Learned estimates of DFT results (not simulated directly).

NaPaO3 [No. 148]
functional: ML-r2SCAN
E_form: -3.27 eV per atom